Task: estimate the ML-r²SCAN result for Y10Lu3Sc2B10 (P-3m1).
Answer: room-temperature resistivity 97 μΩ·cm